## BiZnNbO5 [P21/c]
ML-r²SCAN + SOC results
spin splitting of the valence band: 0.00 meV